Estimates for ideal, clean interfaces

compound & theory & remark & work of separation [J/m²] \\
\hline
trigonal TiSe$_{2}$(0001)/hexagonal TaSi$_{2}$(10$\bar{1}$1) junction & ML-r2SCAN+rVV10 & - & 0.9 \\
cubic AlP(110)/tetragonal LiOH(001) junction & ML-r2SCAN+rVV10 & - & 0.2 \\
tetragonal CuAl$_{2}$(101)/monoclinic TaSb$_{2}$(20$\bar{1}$) junction & ML-r2SCAN+rVV10 & - & 1.6 \\
Rh(111) on a LaScO$_{3}$(010) (orthorhombic perovskite structure) substrate & ML-r2SCAN+rVV10 & this method failed a lab check: a work of adhesion's change between two substrates & 1.6 \\
rhombohedral Y$_{6}$WO$_{12}$(11$\bar{2}$0)/cubic KBr(100) junction & ML-r2SCAN+rVV10 & - & 0.7 \\
cubic Au(110)/cubic PtAl(100) junction & ML-r2SCAN+rVV10 & - & 2.5 \\
Fe(110) on a CaWO$_{4}$(112) (scheelite structure) substrate & ML-r2SCAN+rVV10 & this method failed a lab check: a work of adhesion's change between two substrates & 1.1 \\
tetragonal Ta$_{2}$Si(101)/tetragonal Cr$_{5}$B$_{3}$(112) junction & ML-r2SCAN+rVV10 & - & 5.2 \\